Predictions of a model fitted to DFT for materials that may not exist:

According to ML-r²SCAN, Rb<sub>2</sub>TcH<sub>9</sub> in P-62m has an estimated band gap of 5.2 eV.
According to ML-r2SCANh, ZnZrNb<sub>2</sub>O<sub>8</sub> in P2 has an estimated band gap of 4.6 eV.
At the ML-r²SCAN level, Ca<sub>6</sub>Sc<sub>3</sub>Sn<sub>3</sub>Pt<sub>4</sub>Rh<sub>2</sub> in P3m1 shows an estimated band gap of 0.0 eV.
At the ML-r2SCAN+rVV10 level, Y8AgGe3Te4 in P4/mbm shows an estimated band gap of 0.0 eV.